Machine-learning estimates, not calculations

YF3 in Pnma, diffusing Sb interstitials, q = +3, orthorhombic; ML-r2SCAN; kinetic barrier to long-range diffusion 1.69 eV
ZrO2 in P21/c, Pd interstitial with charge +4, monoclinic; ML-r2SCAN; migration barrier 3.4 eV
HfO2, Hf-site Fe with an adjacent Hf vacancy, q = -4, polar orthorhombic; ML-HSE06; migration barrier 2.55 eV
GeO2 in P42/mnm, vacancy-mediated Br_O (V_O partner) in charge state +1, rutile; estimated r2SCAN; energy barrier for diffusion (excluding formation) 3.54 eV
SiC, diffusing Ta interstitials carrying total charge +1, 4H; ML-HSE06; migration enthalpy 2.5 eV
HfSiO4, O-site P with an adjacent O vacancy [-1], zircon-type; ML-estimated HSE06; activation energy for migration 4.26 eV
TiO2, -5 state of Fe_Ti bound to a nearest-neighbour Ti vacancy, rutile; surrogate r2SCAN; activation energy for migration 1.62 eV
AlN, vacancy-mediated Na_Al (V_Al partner) in the -5 charge state, wurtzite; ML-r2SCAN; long-range migration barrier 2.52 eV